Estimates for ideal, clean interfaces

fcc Ac (100) on top of cubic ScF3 (110) by ML-estimated r2SCAN+rVV10 (remark: this method failed a lab check: work of separation) => work of separation 0.78 J/m²
P63mc MoN(10-11) on Pnma SrRuO3(100) by ML-estimated r2SCAN+rVV10 => work of separation 3.04 J/m²
α-Ti3AlC2 (0001) on top of cuprite Cu2O (111) by ML-estimated r2SCAN+rVV10 (remark: this method failed a lab check: work of separation) => work of separation 4.41 J/m²
orthorhombic Pd3B (110) on top of P-AuBr (001) by ML-estimated r2SCAN+rVV10 (remark: this method failed a lab check: work of separation) => work of separation 0.72 J/m²
hexagonal Ti3Se4 (10-10) on top of tetragonal Ta5Si3 (101) by ML-estimated r2SCAN+rVV10 => work of separation 2.33 J/m²
rhombohedral Sb2Te2Se (0001) on top of trigonal MgCl2 (0001) by ML-estimated r2SCAN+rVV10 => work of separation 0.18 J/m²
orthorhombic CaAg (010) on top of cubic BAs (110) by ML-estimated r2SCAN+rVV10 (remark: this method failed a lab check: work of separation) => work of separation 1.5 J/m²
fcc Rh (111) on top of α-Ti2Se (010) by ML-estimated r2SCAN+rVV10 => work of separation 4.34 J/m²
L12 CuAu3 (100) on top of δ-NbN (100) by ML-estimated r2SCAN+rVV10 => work of separation 1.97 J/m²
bcc V (100) on top of cubic LaRh2 (111) by ML-estimated r2SCAN+rVV10 => work of separation 3.34 J/m²
tetragonal Nb5Te4 (110) on top of cubic YPo (100) by ML-estimated r2SCAN+rVV10 => work of separation 0.56 J/m²
orthorhombic In4Te3 (010) on top of cubic HfPdSn (100) by ML-estimated r2SCAN+rVV10 => work of separation 1.02 J/m²